formula	symmetry	method	hole mass [m_e]
Tl₂CeBr₆	Im-3m	ML-r²SCAN+rVV10	1.44